Task: estimate the ML-r2SCAN+rVV10 result for Cs$_{5}$F$_{29}$OOsTa$_{4}$ (space group P1, No. 1).
Answer: ΔE$_{f}$ -3.2 eV/atom

Q: What does ML-r2SCAN+rVV10 give for the (101) surface of Hf2Ga (space group Pnma)?
A: The electron work function is 4.1 eV.

Task: estimate the ML-r2SCAN+rVV10 result for As$_{2}$S$_{2}$Te (space group Cmc2$_{1}$, No. 36) (at 300 K).
Answer: phonon thermal conductivity of the isotopically pure crystal 1.5 W/m-K

Q: What does ML-r2SCAN+rVV10 give for Ag$_{2}$Ba$_{3}$S$_{4}$ (space group C2/m, No. 12)?
A: The predicted E$_{gap}$ is 1.9 eV.

Task: estimate the ML-HSE06 with spin–orbit coupling result for AlAs0.1875P0.3125Sb0.5/In0.1875Ga0.8125As0.5625Sb0.4375 on GaSb(001) (remark: this method failed a lab check).
Answer: valence-band offset (AlAs$_{0.1875}$P$_{0.3125}$Sb$_{0.5}$ minus In$_{0.1875}$Ga$_{0.8125}$As$_{0.5625}$Sb$_{0.4375}$) -0.4 eV

Q: What does ML-r2SCAN+rVV10 give for Al$_{2}$NbO$_{5}$ (space group P2$_{1}$/c, No. 14)?
A: The predicted E$_{gap}$ is 0.5 eV.

Q: What does ML-r²SCAN give for Rh2Zn2Al7 (space group C2/m)?
A: The predicted E$_{gap}$ is 0.0 eV.

Task: estimate the ML-r2SCAN+rVV10 result for melt-quenched amorphous HfSiTiAlO$_{x}$ (Hf:Si:Ti:Al = 55:28:10:7) (remark: a learned potential made the glass).
Answer: Young's modulus 114 GPa

Q: What does ML-r2SCAN+U give for In3As2PO12 (space group C2221) (remark: without LO-TO splitting)?
A: The highest phonon wavenumber at q = 0 (without LO–TO splitting) is 1085 cm-1.

Task: estimate the ML-r²SCAN result for TiCoPdGa (space group P21/m).
Answer: modulus of rigidity 65 GPa

Task: estimate the ML-DD-RSH-CAM result for an antimony vacancy in AsBeSbSn (space group I2$_{1}$2$_{1}$2$_{1}$, No. 24) (remark: further charges may be stable).
Answer: trap level E$_{t}$ − E$_{v}$ (0/-) 0.3 eV

Q: What does ML-r²SCAN give for Ge$_{5}$In$_{2}$Ti$_{5}$ (0001) (space group P6$_{3}$/mcm, No. 193)?
A: The E$_{surf}$ is 0.8 J m-2.

Task: estimate the ML-r²SCAN result for Nb$_{2}$Si$_{3}$Zr$_{3}$ (10$\bar{1}$0) (space group P6$_{3}$/mcm, No. 193).
Answer: E$_{surf}$ 2.3 J m-2

Task: estimate the ML-r2SCAN+D4 result for MoNbSe (space group P$\bar{3}$m1, No. 164).
Answer: B$_{0}$ 75 GPa

Q: What does an ML model of a dielectric-dependent hybrid with spin–orbit coupling give for the SrHf$_{0.75}$Ti$_{0.25}$O$_{3}$/KTa$_{0.5}$Nb$_{0.5}$O$_{3}$ heterojunction, strained to PrScO$_{3}$ (001) (remark: this method failed a lab check)?
A: The conduction-band offset (KTa$_{0.5}$Nb$_{0.5}$O$_{3}$ minus SrHf$_{0.75}$Ti$_{0.25}$O$_{3}$) is -1.4 eV.

Q: What does ML-r²SCAN give for Os$_{4}$Sc$_{2}$WZr (space group P4/mmm, No. 123)?
A: The plasma frequency ω$_{p}$ is 4.1 eV.

Q: What does ML-r2SCAN+rVV10 give for amorphous Si32Te35S33 (remark: a learned potential made the glass)?
A: The Young's modulus is 14 GPa.

Q: What does ML-evGW0 give for SrC$_{2}$ (strontium dicarbide) (space group I4/mmm, No. 139)?
A: The predicted E$_{gap}$ is 4.2 eV.

Q: What does ML-r²SCAN give for B$_{2}$Hf$_{5}$NSe$_{2}$ (space group R$\bar{3}$m, No. 166)?
A: The modulus of rigidity is 117 GPa.

Task: estimate the ML-r²SCAN result for Ag2CdSiTe2S2 (space group C2).
Answer: m$_{e}$* 0.17 m₀

Q: What does ML-r²SCAN give for NaO$_{6}$ScZr$_{2}$ (space group P$\bar{3}$1m, No. 162)?
A: The clamped-ion permittivity ε$_{∞}$ computed with the r2SCAN functional is 3.6.

Task: estimate the ML-r²SCAN result for HgPd$_{12}$Ti$_{3}$ (space group P4/mmm, No. 123).
Answer: electron-phonon resistivity at 300 K 26 μΩ·cm

Q: What does ML-r2SCAN+rVV10 give for an In(110)/V$_{2}$Se$_{9}$(110) stack (remark: this method failed a lab check)?
A: The work of separation W$_{sep}$ is 0.7 J m-2.

Q: What does ML-r²SCAN give for melt-quenched amorphous GeTiLaO$_{x}$ (Ge:Ti:La = 38:33:29) (remark: a learned potential made the glass)?
A: The static dielectric constant is 17.